Surrogate-model predictions

At the ML-DFT-HSE06 level, Si on O's site next to a vacancy of O in monoclinic HfO2 in P21/c shows a binding energy (neutral pair from neutral constituents, positive means attraction) of 3.61 eV.
At the surrogate DFT-HSE06 level, a silicon vacancy adjacent to substitutional germanium on the silicon site in 3C-carborundum in F-43m shows a binding energy (Fermi level in the middle of the gap, positive means attraction) of -0.03 eV.
At the ML-DFT-HSE06 level, potassium in an interstitial position adjacent to substitutional niobium on the titanium site in rutile (titania) shows a binding energy ($\mathrm{Nb_{Ti}}^{0}$ + $\mathrm{K_{i}}^{+1}$ → ($\mathrm{Nb_{Ti}}$–$\mathrm{K_{i}}$)$^{+1}$, positive means attraction) of -0.02 eV.
At the ML-predicted DFT-HSE06 level, a gallium vacancy adjacent to substitutional selenium on the oxygen site in monoclinic gallia shows a binding energy ($\mathrm{Se_{O}}^{+4}$ + $\mathrm{V_{Ga}}^{+1}$ → ($\mathrm{Se_{O}}$–$\mathrm{V_{Ga}}$)$^{+5}$, positive means attraction) of 7.06 eV.
At the estimated DFT-r2SCAN level, iron diffusing interstitially in YOF (yttrium oxide fluoride) in R-3m (rhombohedral, doubly positive) shows a migration barrier of 2.21 eV.
At the surrogate DFT-HSE06 level, iron in an interstitial position adjacent to substitutional oxygen on the germanium site in zinc-blende Si$_{0.5}$Ge$_{0.5}$ (an ordered alloy) shows a binding energy ($\mathrm{O_{Ge}}^{-1}$ + $\mathrm{Fe_{i}}^{0}$ → ($\mathrm{O_{Ge}}$–$\mathrm{Fe_{i}}$)$^{-1}$, positive means attraction) of 1.38 eV.
At the ML-DFT-HSE06 level, P on In's site next to interstitial Be in zinc-blende InP in F-43m shows a binding energy ($\mathrm{P_{In}}^{0}$ + $\mathrm{Be_{i}}^{0}$ → ($\mathrm{P_{In}}$–$\mathrm{Be_{i}}$)$^{0}$, positive means attraction) of 1.61 eV.
According to ML-predicted DFT-HSE06, substitutional lithium on the copper site adjacent to substitutional germanium on the copper site in Cu$_{2}$O (dicopper oxide) in Pn-3m has a binding energy ($\mathrm{Ge_{Cu}}^{+1}$ + $\mathrm{Li_{Cu}}^{0}$ → ($\mathrm{Ge_{Cu}}$–$\mathrm{Li_{Cu}}$)$^{+1}$, positive means attraction) of 0.14 eV.
According to estimated DFT-HSE06, lithium in an interstitial position adjacent to a phosphorus substitutional in diamond-cubic germanium has a binding energy (neutral pair from neutral constituents, positive means attraction) of 0.02 eV.
According to ML-predicted DFT-HSE06, interstitial aluminum adjacent to substitutional niobium on the aluminum site in theta-aluminium oxide has a binding energy (Fermi level at the conduction band minimum, positive means attraction) of 2.1 eV.
According to ML-estimated DFT-HSE06, a potassium substitutional adjacent to a beryllium substitutional in cubic diamond (carbon) has a binding energy ($\mathrm{Be_{C}}^{-1}$ + $\mathrm{K_{C}}^{+1}$ → ($\mathrm{Be_{C}}$–$\mathrm{K_{C}}$)$^{0}$, positive means attraction) of 6.6 eV.
At the surrogate DFT-HSE06 level, B on Ga's site next to interstitial H in zinc-blende GaSb in F-43m shows a binding energy ($\mathrm{B_{Ga}}^{0}$ + $\mathrm{H_{i}}^{-1}$ → ($\mathrm{B_{Ga}}$–$\mathrm{H_{i}}$)$^{-1}$, positive means attraction) of 0.74 eV.